Machine-learning estimates, not calculations

* monoclinic HfO2, C at a Hf site next to a Si atom occupying a Hf site: surrogate HSE06 (remark: shallow levels aren't counted) +1/0 thermodynamic level (from VBM) 0.96 eV
* SiC (P63mc), migration of interstitial N, 4H, charge +2: ML-estimated r2SCAN long-range migration barrier 2.17 eV